Approximate values: calculated results with some random noise added.

The short answer is that the approximate HSE06 metastable (+2/+1) CTL above the VBM for a P vacancy defect neighboring a S atom occupying a P lattice site (Vac_P–S_P) in InP is about 0.90 eV.
Using approximate HSE06, we find that the metastable (0/−1) CTL above the VBM for an O atom occupying a F lattice site neighboring an O atom occupying a F lattice site (O_F–O_F) in CaF2 (Fm-3m, #225) is about 5.64 eV.
Within the approximate HSE06 approximation, the metastable (−1/−2) CTL above the VBM for a Mg atom occupying a Hf lattice site (Mg_Hf) in o-HfO2 (Pca2_1, #29) takes the value about 1.3 eV.
The predicted metastable (0/−1) CTL above the VBM for a Hf atom occupying a Zr lattice site neighboring a Ge atom occupying a Zr lattice site (Hf_Zr–Ge_Zr) in monoclinic O2Zr, using approximate r2SCAN, is 3.39 eV.
Turning to an O vacancy defect neighboring a C atom occupying an Al lattice site (Vac_O–C_Al) in α-Al2O3 (remark: C_Al–v_O can rearrange into a lower defect), the approximate r2SCAN metastable (+2/+1) CTL above the VBM amounts to about 2.21 eV.
The value we adopt for the approximate HSE06 metastable (+1/0) CTL above the VBM of a C atom occupying a N lattice site neighboring a B atom occupying an Al lattice site (C_N–B_Al) in AlN is about 1.04 eV.
What does approximate r2SCAN give for the metastable (+2/+1) CTL above the VBM of a S atom occupying an O lattice site neighboring a Lu atom occupying a Hf lattice site (S_O–Lu_Hf) in m-HfO2 (remark: a level of Lu_Hf–S_O may be missing)? about 0.76 eV.
Within the approximate HSE06 approximation, the metastable (0/−1) CTL above the VBM for F on O's site next to Ti on Al's site in alpha-Al2O3 (R-3c) takes the value about 7.83 eV.
If you need the metastable (−3/−4) CTL above the VBM for a Si vacancy defect neighboring a S atom occupying an O lattice site (Vac_Si–S_O) in alpha-quartz O2Si (P3_221, #154) (remark: S_O–v_Si(-4) may not be converged), approximate r2SCAN gives 5.73 eV.
Approximate r2SCAN puts the metastable (+1/0) CTL above the VBM for N on Te's site next to P on Te's site in ZnTe (F-43m) (remark: a lower state of N_Te–P_Te(+1) may be missing) at about -0.44 eV.
Within approximate HSE06, the metastable (+1/0) CTL above the VBM for Ga on Sn's site next to N on O's site in rutile SnO2 (P42/mnm) comes to about 1.78 eV.
Turning to a Na atom occupying a Sr lattice site neighboring an Al atom occupying a Ti lattice site (Na_Sr–Al_Ti) in tetragonal O3SrTi (remark: sensitive to the host's soft mode; the perfect host can distort, which the reference lacks; the host may rearrange around Al_Ti–Na_Sr(0)), the approximate HSE06 metastable (0/−1) CTL above the VBM amounts to 1.26 eV.
We report the approximate r2SCAN metastable (0/−1) CTL above the VBM for a Ge atom occupying an Al lattice site neighboring a Ga atom occupying an Al lattice site (Ge_Al–Ga_Al) in AlN as 4.0 eV.
System: a Sc atom occupying a Hf lattice site neighboring a Ca atom occupying a Hf lattice site (Sc_Hf–Ca_Hf) in monoclinic HfO2 (P2_1/c, #14) (remark: the host may rearrange around Ca_Hf–Sc_Hf(-1)); functional: approximate r2SCAN; metastable (−1/−2) CTL above the VBM: 1.0 eV.
Property: metastable (−1/−2) CTL above the VBM; system: antisite O on the N sublattice neighboring a B atom occupying a Si lattice site (O_N–B_Si) in sinoite (N2OSi2); approximate r2SCAN value: 3.96 eV.
